Estimated by a model fitted to DFT

Crystal, Method, Remark, Work of interfacial separation [J/m2]
P63/mmc Ti3AlC2(0001) on F-43m InP(111)A, ML-r2SCAN+rVV10, this method failed a lab check: work of separation, 3.33
Pnnm Pd2B(010) on P63/mmc Cr2AlC(10-10), ML-r2SCAN+rVV10, -, 2.39
hexagonal YCu5(10-10) grown on tetragonal Fe2B(101), ML-r2SCAN+rVV10, -, 3.02
hexagonal YSi2(10-11) grown on orthorhombic TlF(100), ML-r2SCAN+rVV10, this method failed a lab check: work of separation, 0.38
CsCl-type VTc(110) grown on body-centered cubic Li(111), ML-r2SCAN+rVV10, -, 2.26
body-centered cubic W(110) grown on hexagonal CaP(10-10), ML-r2SCAN+rVV10, this method failed a lab check: work of separation, 2.85
face-centered cubic Th(100) grown on cubic MgAl2O4(100), ML-r2SCAN+rVV10, this method failed a lab check: work of separation, 2.17
trigonal SiTe2(0001) grown on orthorhombic BaAu2P4(011), ML-r2SCAN+rVV10, this method failed a lab check: work of separation, 0.67
Pmmn Ag3Sn(100) on I4/m CsAgO(100), ML-r2SCAN+rVV10, this method failed a lab check: work of separation, 0.59
P63mc InN(10-10) on R-3c AlF3(01-12), ML-r2SCAN+rVV10, -, 0.43
hexagonal Nb3S4(10-10) grown on rhombohedral Ni3S2(01-12), ML-r2SCAN+rVV10, -, 2.19
Fm-3m LaS(100) on I4/mcm CoSn2(101), ML-r2SCAN+rVV10, -, 1.38
face-centered cubic Al(111) grown on orthorhombic NiSi(111), ML-r2SCAN+rVV10, -, 3.06
P4/nmm HfSiS(001) on I-42d CuInSe2(110), ML-r2SCAN+rVV10, this method failed a lab check: work of separation, 0.28
tetragonal CdZnTe2(112) [zincblende (110)] grown on rhombohedral KSmS2(10-14), ML-r2SCAN+rVV10, -, 0.39
P63/mcm Hf5Al3N(0001) on P-3m1 Ti2O(0001), ML-r2SCAN+rVV10, -, 4.28
hexagonal Co(0001) grown on tetragonal LaOBr(001), ML-r2SCAN+rVV10, this method failed a lab check: work of separation, 0.37
tetragonal Nb5Te4(110) grown on rhombohedral Bi4Se3(0001), ML-r2SCAN+rVV10, -, 0.39
rhombohedral Ni3S2(10-11) grown on B1 MgO(100), ML-r2SCAN+rVV10, this method failed a lab check: work of separation, 0.78
high-temperature BaSiO3(001) grown on orthorhombic BaCO3(100), ML-r2SCAN+rVV10, -, 0.66
rhombohedral Ni3S2(10-11) grown on cubic PbTe(100), ML-r2SCAN+rVV10, this method failed a lab check: work of separation, 0.65
Pm-3n V3Ge(100) on Cmce P(010), ML-r2SCAN+rVV10, this method failed a lab check: work of separation, 2.75
CaCu5-type YCo5(10-10) grown on Mn5Si3-type Ti5Si3(10-10), ML-r2SCAN+rVV10, -, 4.89
orthorhombic Y3Ge5(011) grown on tetragonal Zr3Ge(100), ML-r2SCAN+rVV10, -, 3.31